compound & theory & remark & ΔE_form [eV atom⁻¹] \\
\hline
amorphous N64Si27C9 at 3.097 g/cm³ & ML-r2SCAN+rVV10 & a learned potential made the glass & -0.75 \\
amorphous Zr42Ni35Sr23 oxide & ML-r2SCAN+rVV10 & a learned potential made the glass & -3.04 \\
Si₀.₇₉B₀.₂₁O₁.₁₅₃N₀.₄₉₄ glass & ML-r2SCAN+rVV10 & a learned potential made the glass & -2.23 \\
amorphous Zn54Ni29W17 oxide & ML-r2SCAN+rVV10 & a learned potential made the glass & -1.75 \\
Ge₁₈As₂₂Sb₁₂Te₄₈ glass & ML-r2SCAN+rVV10 & a learned potential made the glass & 0.07 \\
As₅₅Te₃₅Se₁₀ glass & ML-r2SCAN+rVV10 & a learned potential made the glass & 0.10 \\
amorphous S54Zn35Zr11 oxide & ML-r2SCAN+rVV10 & a learned potential made the glass & -2.07 \\
Si₀.₇₃Zr₀.₂₇O₁.₇₉₇N₀.₁₃₅ glass & ML-r2SCAN+rVV10 & a learned potential made the glass & -2.96 \\
Si₀.₇₅Al₀.₂₅O₀.₅₂₈N₀.₈₉₈ glass & ML-r2SCAN+rVV10 & a learned potential made the glass & -1.76 \\
amorphous Si90La10 oxynitride with 79% N & ML-r2SCAN+rVV10 & a learned potential made the glass & -1.51 \\
amorphous Ni80La20 & ML-r2SCAN & a learned potential made the glass & -0.12 \\
non-crystalline W₈₈Ti₁₀Co₂ & ML-r2SCAN & a learned potential made the glass & 0.36 \\
90.1SiO₂·6P₂O₅·3.8Al₂O₃ glass & ML-r2SCAN+rVV10 & a learned potential made the glass & -2.89 \\
Ti₀.₉₂Al₀.₀₈O₀.₅₆₉N₀.₉₂₈ glass & ML-r2SCAN+rVV10 & a learned potential made the glass & -2.14 \\
66.7SiO₂-22.2TiO₂-6.7B₂O₃-4.4Al₂O₃ glass (mol%) & ML-r2SCAN+rVV10 & a learned potential made the glass & -2.98 \\
amorphous Ge48As6Te46 & ML-r2SCAN+rVV10 & a learned potential made the glass & 0.08 \\
Si₁₂C₆₉N₁₉ glass (2.626 g/cm3) & ML-r2SCAN+rVV10 & a learned potential made the glass & 0.16 \\
Sn₅₄Ge₆Sb₂₀Se₂₀ glass & ML-r2SCAN+rVV10 & a learned potential made the glass & -0.03 \\
69.5Ta₂O₅·30.5SnO₂ glass & ML-r2SCAN+rVV10 & a learned potential made the glass & -2.83 \\
54.7TeO₂-16.3B₂O₃-29.1HfO₂ glass (mol%) & ML-r2SCAN+rVV10 & a learned potential made the glass & -2.11 \\
amorphous Si57B18Zr13P12 oxide & ML-r2SCAN+rVV10 & a learned potential made the glass & -2.90 \\
amorphous S67Na13B11La9 oxide & ML-r2SCAN+rVV10 & a learned potential made the glass & -2.11 \\
non-crystalline Fe₅₃Sc₁₇B₃₀ & ML-r2SCAN & a learned potential made the glass & -0.10 \\
amorphous In66Sn24Al10 oxide & ML-r2SCAN+rVV10 & a learned potential made the glass & -1.91 \\